# Predictions of a model fitted to DFT

With ML-r²SCAN+rVV10 with HSE06 band edges, we obtain for a P-on-Mn substitution in SrMnS2 (P2_1/c) (remark: further charges may be stable) a (0/1+) defect level above the top of the valence band of 1.6 eV.
With ML-HSE06, we obtain for a Ga-on-Zn substitution in ordered ZnGe0.5Si0.5P2 (I-4) (remark: further charges may be stable) a (0/1+) defect level above the top of the valence band of 1.9 eV.